Rough figures, taken from calculations and perturbed at random.

Note that the approximate r²SCAN+rVV10 with HSE06 band edges band offset CBM(MoSeTe) − CBM(WTe2) for MoSeTe on WTe2 is about 0.2 eV.
Based on approximate DFT-r2SCAN, the solute segregation energy at the strongest trapping site for Sb in the Ir matrix (T = 750 K) is estimated at -1.29 eV.
The entry for interstitial Co diffusion in orthorhombic YF3 (3+ charge state) (remark: At the highest saddle the closed shell isn't the lowest electronic state; If the spin changes on the way, to 4 unpaired electrons, the barrier in r2SCAN could be as low as 2.11 eV; If the spin changes on the way, to 4 unpaired electrons, the barrier in HSE06 could be as low as 1.87 eV; If the spin changes on the way, to 2 unpaired electrons, the barrier in r2SCAN in the smaller cell could be as low as 2.62 eV) records the approximate DFT-HSE06 E_mig along [0 1 0] as about 2.40 eV.
For reference, the approximate DFT-r2SCAN energy of the highest saddle point for an impurity jump for diffusion of the Cl_O-V_O complex in hexagonal La2O3 (1+ charge state) (remark: If the spin changes on the way, to 2 unpaired electrons, the barrier in r2SCAN could be as low as 2.40 eV; If the spin changes on the way, to 2 unpaired electrons, the barrier in HSE06 could be as low as 2.57 eV) is 2.15 eV.
We consider a N_O-Ca_Zr pair in baddeleyite (ZrO2) (remark: Ca_Zr–N_O(-1) has rearranged away from the named sites; the host may rearrange around Ca_Zr–N_O(-1)), for which the approximate DFT-r2SCAN charge-state transition level (-1/-3) referenced to the VBM is 1.70 eV.
For the band offset CBM(ZnSe0.75Te0.25) − CBM(Hg0.5625Zn0.4375S) of the Zn0.4375Hg0.5625S/ZnTe0.25Se0.75 heterojunction, pseudomorphic on GaAs(001), approximate HSE06 with spin–orbit coupling yields about 1.16 eV.
